Wherever a method is named below, the value is a machine-learned estimate of what it would give, not a calculation or measurement. Some random noise has been added.

When an overlayer of TiN(001) on Ta-terminated Ta2AlC(0001) (211 MAX type) with 13.3 atoms of hydrogen per square nanometre at the buried interface (remark: this method has passed no lab check, and failed one on pairs that react) is treated with estimated r2SCAN+rVV10, the relaxed separation work is 0.98 J m-2.
If estimated r2SCAN is used for an overlayer of Bi(0001) on Mo-terminated MoB2(0001) (rhombohedral MoB2 type) with fluorine at 5.6 atoms per nm² at the buried interface (remark: not checked against measurements), the resulting film-substrate work of separation (including relaxation, with the impurity remaining on the surface where it is more stable) is 0.5 J m-2.
The short answer is that the estimated r2SCAN+rVV10 relaxed work of separation for the NiAl(110)/WB(112) (α-MoB type) stack with carbon at 0.60 monolayer coverage between the layers (remark: this method has passed no lab check, and failed one on pairs that react) is about 2.6 J m-2.
Using estimated r2SCAN, we find that the relaxed film-substrate work of separation for a film of Co(0001) on Li3PO4(110) (lithiophosphate type) with hydrogen at a coverage of 2/3 ML at the interface (remark: not checked against measurements) is 0.27 J m-2.
System: an overlayer of Hf(0001) on Pd2Si(11-21) (Fe2P type) with 11.3 atoms/nm² of sulfur at the buried interface (remark: not checked against measurements); functional: estimated r2SCAN; film-substrate work of separation (including relaxation, with the impurity remaining on the surface where it is more stable): 0.8 J m-2.
